Calculated results with some random noise added

{"compound": "4H-silicon carbide", "space_group": "P6₃mc, No. 186", "system": "(F_{C}–Fᵢ) defect complex", "method": "approximate DFT-HSE06", "(+1/0) thermodynamic transition level above the valence band edge [eV]": 2.33}
{"compound": "low quartz (silica)", "system": "(Al_{Si}–S_{O}) defect complex", "method": "approximate DFT-HSE06", "(+1/0) thermodynamic transition level above the valence band edge [eV]": 1.27}
{"compound": "HfO₂ (hafnium oxide)", "space_group": "Pca2₁, No. 29", "system": "(Ta_{Hf}–Hᵢ) defect complex", "method": "approximate DFT-HSE06", "(-2/-3) thermodynamic transition level above the valence band edge [eV]": 5.1}
{"compound": "ZrSiO₄ (zirconium silicate)", "space_group": "I4₁/amd, No. 141", "system": "(Al_{Si}–Al_{Si}) defect complex", "method": "approximate DFT-HSE06", "remark": "the host may rearrange around Al_Si–Al_Si(+1)", "(+1/0) thermodynamic transition level above the valence band edge [eV]": 0.41}
{"compound": "ordered Hf₀.₅Zr₀.₅O₂", "space_group": "Pc, No. 7", "system": "(F_{O}–Ga_{Hf}) defect complex, ordered alloy", "method": "approximate DFT-HSE06", "(+1/0) thermodynamic transition level above the valence band edge [eV]": 0.55}
{"compound": "Cu2O", "space_group": "Pn-3m", "system": "Cl on O's site next to Na on Cu's site", "method": "approximate DFT-HSE06", "remark": "Cl_O–Na_Cu(-1) has rearranged away from the named sites", "(+1/-1) thermodynamic transition level above the valence band edge [eV]": 1.16}
{"compound": "α-Al2O3", "space_group": "R-3c", "system": "N on O's site next to interstitial H", "method": "approximate DFT-HSE06", "(+2/+1) thermodynamic transition level above the valence band edge [eV]": 0.47}
{"compound": "beta-Ga2O3", "space_group": "C2/m", "system": "Mg on Ga's site next to a vacancy of Ga", "method": "approximate DFT-HSE06", "remark": "Mg_Ga–v_Ga(-1) has rearranged away from the named sites; Mg_Ga–v_Ga can rearrange into a lower defect", "(-1/-2) thermodynamic transition level above the valence band edge [eV]": 1.86}
{"compound": "alpha-gallium nitride", "system": "(Mn_{Ga}–Liᵢ) defect complex", "method": "approximate DFT-HSE06", "(+2/+1) thermodynamic transition level above the valence band edge [eV]": 0.17}
{"compound": "zinc-blende GaSb", "space_group": "F-43m", "system": "Zn on Ga's site next to a vacancy of Ga", "method": "approximate DFT-HSE06", "(-3/-4) thermodynamic transition level above the valence band edge [eV]": 0.78}
{"compound": "HfSiO4", "space_group": "I41/amd", "system": "Si on Hf's site next to Si on Hf's site", "method": "approximate DFT-HSE06", "remark": "some electrons of Si_Hf–Si_Hf(-4) may be the host's own; Si_Hf–Si_Hf(-4) may not be converged", "(-2/-4) thermodynamic transition level above the valence band edge [eV]": 6.75}
{"compound": "zinc-blende InP", "space_group": "F-43m", "system": "P on In's site next to a vacancy of In", "method": "approximate DFT-HSE06", "remark": "P_In–v_In can rearrange into a lower defect", "(0/-1) thermodynamic transition level above the valence band edge [eV]": 0.63}